Predictions of a model fitted to DFT (not simulated directly)

BaNi2O8P2 (R-3), at T = 300 K | ML-r²SCAN+U | lattice thermal conductivity κ_l in the absence of isotopic disorder 4.8 W/(m K)
TbNd3Bi8I4O16 (R3m), at 300 K | ML-r²SCAN | lattice thermal conductivity κ_l in the absence of isotopic disorder 2.49 W/(m K)